SrCuF5 (space group C2/c) / ML-HSE / electronic polarizability: 8.4 Å³ per formula unit